Machine-learning estimates, not calculations

We ran ML-HSE06 on a germanium-vacancy complex (VSi–GeSi) in diamond cubic silicon (Fd-3m) and found that its binding energy (positive if they attract) (Ge_Si(0) + v_Si(-1) → Ge_Si–v_Si(-1)) is 0.44 eV.

We ran ML-estimated HSE06 on a carbon–beryllium defect pair (CZr–BeHf) in HZO (Pc) (ordered alloy) and found that its binding energy (positive if they attract) (Be_Hf(-2) + C_Zr(0) → Be_Hf–C_Zr(-2)) is 0.73 eV.